ML estimates for possibly hypothetical materials (not simulated directly)

According to ML-HSE06, V₂AgNaO₄F₄ (P2₁) has an electronic polarizability of 16 Å³ per formula unit. According to ML-r2SCAN+U and PBEsol+U, Tl2CoMnO6 (C2/m) has an electronic polarizability of 21 Å³ per formula unit. According to ML-HSE06, MoCu₂Ta₂F₁₉ (C2/m) has an electronic polarizability of 27 Å³ per formula unit. At the ML-r²SCAN level, As₂O₅ (arsenic pentoxide) (Fdd2) shows an electronic polarizability of 9 Å³ per formula unit. At the ML-r²SCAN level, Ag₂GeF₆ (silver hexafluorogermanate) (P2₁/c) shows an electronic polarizability of 10 Å³ per formula unit. At the ML-r2SCAN+U and HSE06 level, NiLu₂B₄O₁₀ (P2₁/c) shows an electronic polarizability of 16 Å³ per formula unit. At the ML-r²SCAN level, Lu₂B₄O₉ (P-1) shows an electronic polarizability of 15 Å³ per formula unit. According to ML-HSE06, MoSn₂HfF₁₂ (C2/c) has an electronic polarizability of 21 Å³ per formula unit. At the ML-HSE06 level, InAg₂Ta₂Sb (I-42d) shows an electronic polarizability of 26 Å³ per formula unit. According to ML-r²SCAN, Ba3Ra9Sc8Cl8O20 (P4/nmm) has an electronic polarizability of 73 Å³ per formula unit. According to ML-HSE06, Rb₄Fr₂O₃ (R-3m) has an electronic polarizability of 28 Å³ per formula unit. At the ML-HSE06 level, Hf₅SrNa₂N₈ (P6₃/mmc) shows an electronic polarizability of 30 Å³ per formula unit. At the ML-r2SCAN and r2SCAN+rVV10 level, CaIn2Te2Se2 (Pna21) shows an electronic polarizability of 37 Å³ per formula unit. According to ML-HSE06, Sr₂CoWO₆ (strontium cobalt tungstate) (P-1) has an electronic polarizability of 16 Å³ per formula unit. According to ML-HSE06, Nd3V9Bi2O21 (P-1) has an electronic polarizability of 61 Å³ per formula unit. At the ML-r²SCAN level, CdMnS2 (Pmn21) shows an electronic polarizability of 13 Å³ per formula unit. At the ML-HSE06 level, BeCu₂SiS₄ (I-42m) shows an electronic polarizability of 20 Å³ per formula unit. At the ML-HSE06 level, Pr₂NBr₃ (Ibam) shows an electronic polarizability of 21 Å³ per formula unit. According to ML-r2SCAN and r2SCAN+rVV10, BiGaS3 (P1) has an electronic polarizability of 20 Å³ per formula unit. According to ML-HSE06, BeCeN2 (P63/mmc) has an electronic polarizability of 8 Å³ per formula unit. At the ML-HSE06 level, Bi₄Al₃BF₂₄ (Amm2) shows an electronic polarizability of 30 Å³ per formula unit. According to ML-r²SCAN, Sn₂Zn₂BaO₇ (Imm2) has an electronic polarizability of 19 Å³ per formula unit. According to ML-HSE06, Yb₂O₂SiN₂ (P-3m1) has an electronic polarizability of 11 Å³ per formula unit. According to ML-r²SCAN, TiTe₂S₆ (Fdd2) has an electronic polarizability of 41 Å³ per formula unit. At the ML-r²SCAN level, CaGe2 (Pnma) shows an electronic polarizability of 13 Å³ per formula unit. At the ML-HSE06 level, Cd₃RbCs₂C₉S₉N₉ (P-1) shows an electronic polarizability of 49 Å³ per formula unit. According to ML-HSE06, CoSr₂KO₅ (I4/mcm) has an electronic polarizability of 16 Å³ per formula unit. According to ML-HSE06, In₃Ba₂As₂Se₁₁ (C2) has an electronic polarizability of 81 Å³ per formula unit. According to ML-HSE06, RuLaSr₂O₆ (P2₁/c) has an electronic polarizability of 20 Å³ per formula unit. At the ML-r²SCAN level, Tl₂GeF₆ (thallium hexafluorogermanate) (P2₁/c) shows an electronic polarizability of 13 Å³ per formula unit. According to ML-HSE06, RuZn₃Cd₈Te₁₂ (P1) has an electronic polarizability of 85 Å³ per formula unit. According to ML-r²SCAN, Y15Mg4B6Os6SeO48 (I-43m) has an electronic polarizability of 65 Å³ per formula unit.